Estimated by a model fitted to DFT

surrogate r2SCAN gives Ru in interstitial configuration, q = +3 in polar orthorhombic HfO2 a migration barrier of 3.2 eV.